| Compound | Symmetry | Theory | Remark | Minimum phonon thermal conductivity [W/m·K] |
|---|---|---|---|---|
| Rh2TiZn | I4/mmm | ML-r²SCAN | probably metallic, and in good metals electrons carry most of the heat | 1.2 |
| Zr3Ag2RhPt2Zn | Amm2 | ML-r²SCAN | probably metallic, and in good metals electrons carry most of the heat | 0.72 |
| Zr3ScGeTe3W4 | Pmc21 | ML-r²SCAN | probably metallic, and in good metals electrons carry most of the heat | 0.68 |
| N4 Sc4 Ti1 | I4/m | ML-r²SCAN | probably metallic, and in good metals electrons carry most of the heat | 2.1 |